MgBa2P2 [Ibam, orthorhombic], interstitial Mg (Mg(i)) diffusion, ion charge: 2, path: the easiest / ML-r2SCAN+rVV10 on a learned potential's paths / migration barrier: 0.69 eV
SnBa2O4 [Cmce, orthorhombic], O diffusion via vacancies, ion charge: -2, path: the easiest / ML-HSE06 on a learned potential's paths / migration barrier: 0.46 eV
Ni2TiO4 [P4122], O migration by the vacancy mechanism, charge: -2, path: the easiest / ML-r2SCAN on a learned potential's paths / migration barrier: 0.92 eV
Al6Mg11Y6La2Ca3 [P4/mmm, tetragonal], Mg diffusion via vacancies, path: the easiest / ML-r2SCAN on a learned potential's paths / migration barrier: 0.71 eV
MoSrO4 [I41/a, tetragonal], Sr diffusion via vacancies, ion charge: 2, path: the easiest / ML-HSE06 on a learned potential's paths / migration barrier: 1.84 eV
AgYCaTe2S [Cmcm, orthorhombic], interstitial Ag (Ag(i)) diffusion, ion charge: 1, path: the easiest / ML-HSE06 on a learned potential's paths / migration barrier: 0.28 eV
LuSb3Se9 [P21/m], Lu migration by the vacancy mechanism, charge: 3, path: the easiest / ML-HSE06 on a learned potential's paths / migration barrier: 1.51 eV
V4As3 [Cmcm], As migration by the vacancy mechanism, path: the easiest / ML-r2SCAN on a learned potential's paths / migration barrier: 1.21 eV